Surrogate-model predictions

The lutetium-oxygen pair (Lu_Zn–Oᵢ) in cubic zinc telluride was studied in surrogate hybrid DFT (HSE06), where its binding energy Eb (neutral defects, > 0 is attractive) equals 0.35 eV. Within surrogate hybrid DFT (HSE06), the silver-gallium pair (Ag_Zn–Ga_Zn) in zinc-blende ZnSe (F4̄3m, No. 216) is found to have a binding energy Eb (Ag_Zn⁰ + Ga_Zn⁺¹ ⇌ (Ag_Zn–Ga_Zn)⁺¹, > 0 is attractive) of 0.18 eV. The arsenic-silicon pair (As_O–Si_Hf) in polar orthorhombic hafnium oxide (Pca2₁, No. 29) was studied in ML-predicted hybrid DFT (HSE06) (remark: shallow levels aren't counted), where its (−1/−3) defect level above the top of the valence band equals 5.48 eV. Within surrogate DFT (r2SCAN), nitrogen interstitial migration in 4H-silicon carbide (charge state -2) is found to have a migration barrier of 2 eV. The chlorine-fluorine pair (Cl_O–Fᵢ) in B4 zinc oxide was studied in ML-estimated hybrid DFT (HSE06) (remark: shallow levels aren't counted), where its (+1/0) defect level above the top of the valence band equals 0.07 eV. The carbon-sodium pair (C_O–Naᵢ) in rhombohedral lanthanum aluminate (R3̄c, No. 167) was studied in estimated hybrid DFT (HSE06), where its binding energy Eb (C_O⁻¹ + Naᵢ⁺¹ ⇌ (C_O–Naᵢ)⁰, > 0 is attractive) equals 0.46 eV. Within ML-DFT (r2SCAN), bromine interstitial migration in zircon-type ZrSiO₄ (charge state -1) is found to have a migration barrier of 0.15 eV. The iron-nitrogen pair (Fe_Al–Nᵢ) in w-aluminum nitride was studied in surrogate hybrid DFT (HSE06), where its binding energy Eb (Fermi energy at the valence band edge, > 0 is attractive) equals 0.11 eV. Within surrogate hybrid DFT (HSE06), In on Ga's site next to Si on N's site in wurtzite GaN (P63mc) (remark: shallow levels aren't counted) is found to have a (0/−1) defect level above the top of the valence band of 1.55 eV. Ruthenium interstitial migration in tetragonal zirconia (charge state +1) was studied in surrogate DFT (r2SCAN), where its migration barrier equals 1.87 eV. The arsenic-titanium pair (As_O–Ti_Hf) in HZO (Pc, No. 7) (ordered alloy) was studied in ML-hybrid DFT (HSE06) (remark: shallow levels aren't counted), where its (+5/+3) defect level below the bottom of the conduction band equals 3.8 eV. Within ML-hybrid DFT (HSE06), Ta on Al's site next to interstitial H in θ-Al2O3 (C2/m) is found to have a binding energy Eb (Ta_Al⁺² + Hᵢ⁻¹ ⇌ (Ta_Al–Hᵢ)⁺¹, > 0 is attractive) of 2.65 eV. The gallium-tantalum pair (Ga_As–Ta_Ga) in zinc-blende gallium arsenide was studied in ML-hybrid DFT (HSE06), where its binding energy Eb (Ga_As⁻² + Ta_Ga⁺¹ ⇌ (Ga_As–Ta_Ga)⁻¹, > 0 is attractive) equals 1.17 eV. The magnesium-tantalum pair (Mg_In–Ta_In) in bixbyite indium oxide was studied in ML-predicted hybrid DFT (HSE06) (remark: shallow levels aren't counted), where its (+2/+1) defect level above the top of the valence band equals 0.15 eV. The fluorine-zinc pair (F_As–Zn_Al) in cubic aluminum arsenide was studied in ML-estimated hybrid DFT (HSE06), where its binding energy Eb (Fermi energy at the conduction band edge, > 0 is attractive) equals 0.06 eV. The aluminum-beryllium pair (Al_Si–Be_Si) in α-quartz silica (P3₂21, No. 154) was studied in estimated hybrid DFT (HSE06), where its binding energy Eb (Al_Si⁻¹ + Be_Si⁻¹ ⇌ (Al_Si–Be_Si)⁻², > 0 is attractive) equals -0.33 eV. Within ML-DFT (r2SCAN), titanium interstitial migration in wurtzite beryllium oxide (charge state +2) is found to have a migration barrier of 1.49 eV. The hafnium-vacancy pair (Hf_B–V_N) in c-boron nitride was studied in surrogate hybrid DFT (HSE06), where its binding energy Eb (neutral defects, > 0 is attractive) equals 5.65 eV. The fluorine-iron pair (Fᵢ–Feᵢ) in diamond (carbon) was studied in estimated hybrid DFT (HSE06), where its binding energy Eb (neutral defects, > 0 is attractive) equals 5.56 eV. The gallium-phosphorus pair (Ga_Sc–P_Sc) in cubic scandium oxide (Ia3̄, No. 206) was studied in ML-estimated hybrid DFT (HSE06) (remark: shallow levels aren't counted), where its (+2/0) defect level above the top of the valence band equals 3.91 eV. Ga migration by the interstitial mechanism in Si3N4 (P63/m) (β-phase, charge -1) was studied in ML-estimated DFT (r2SCAN), where its migration barrier equals 0.21 eV. Sc migration by the vacancy mechanism in CaF2 (Fm-3m) (fluorite-type, on Ca's site, paired with a vacancy of Ca, charge -1) was studied in ML-predicted hybrid DFT (HSE06), where its migration barrier equals 2.46 eV. Indium interstitial migration in tetragonal tin monoxide (charge state +3) was studied in ML-predicted DFT (r2SCAN), where its migration barrier equals 0.83 eV. Within ML-hybrid DFT (HSE06), the antimony-scandium pair (Sb_In–Sc_In) in zinc-blende indium phosphide (F4̄3m, No. 216) is found to have a binding energy Eb (Fermi energy at mid-gap, > 0 is attractive) of 0.02 eV. Within ML-predicted hybrid DFT (HSE06), the boron-beryllium pair (B_Si–Be_Si) in silicon-I is found to have a binding energy Eb (neutral defects, > 0 is attractive) of -0.11 eV. The hafnium-vacancy pair (Hf_Zn–V_Zn) in sphalerite (zinc sulfide) was studied in ML-predicted hybrid DFT (HSE06) (remark: shallow levels aren't counted), where its (0/−1) defect level above the top of the valence band equals 3.26 eV. Within ML-predicted DFT (r2SCAN), Au migration by the interstitial mechanism in GaP (F-43m) (zinc-blende, charge +1) is found to have a migration barrier of 0.53 eV. The fluorine-gallium pair (F_S–Ga_S) in molybdenite (molybdenum disulfide) (P6₃/mmc, No. 194) was studied in surrogate hybrid DFT (HSE06) (remark: shallow levels aren't counted), where its (0/−1) defect level above the top of the valence band equals 1.02 eV. Interstitial Be next to interstitial O in diamond-cubic Ge (Fd-3m) was studied in ML-hybrid DFT (HSE06), where its binding energy Eb (Fermi energy at the valence band edge, > 0 is attractive) equals 0.58 eV. Aluminum-vacancy-assisted migration of aluminum-site lutetium in fcc aluminum was studied in ML-estimated DFT (r2SCAN), where its migration barrier equals 1.69 eV. Within ML-hybrid DFT (HSE06), As on O's site next to Sn on Hf's site in HfSiO4 (I41/amd) is found to have a binding energy Eb (As_O⁺⁵ + Sn_Hf⁰ ⇌ (As_O–Sn_Hf)⁺⁵, > 0 is attractive) of 0.52 eV. Within ML-predicted DFT (r2SCAN), platinum interstitial migration in zinc-blende cadmium telluride (charge state 0) is found to have a migration barrier of 0.65 eV.